Neural-network predictions (not calculations)

LaGaO3/NaSbO3 interface on a (001) BaZr0.5Ti0.5O3 substrate | an ML model of a dielectric-dependent hybrid + SOC (remark: this method failed a lab check) | VBO (first layer relative to the second layer): 0.42 eV
Ba0.5Ca0.5Hf0.25Sn0.75O3/NaTaO3 interface on a (001) NdGaO3 substrate | an ML model of a dielectric-dependent hybrid + SOC (remark: this method failed a lab check) | VBO (first layer relative to the second layer): -0.15 eV
AgSbO3/PbTiO3 on Ba0.5Pb0.5Sn0.5Ti0.5O3(001) | an ML model of a dielectric-dependent hybrid + SOC (remark: this method failed a lab check) | VBO (first layer relative to the second layer): -0.50 eV
LaY0.25Al0.75O3/KNbO3 interface on a (001) LaLuO3 substrate | an ML model of a dielectric-dependent hybrid + SOC (remark: this method failed a lab check) | VBO (first layer relative to the second layer): -0.25 eV